* IrLa4SSe2 (001) surface in P2/m, #10: ML-r²SCAN+rVV10 directionally averaged tensile surface stress 0.00 N/m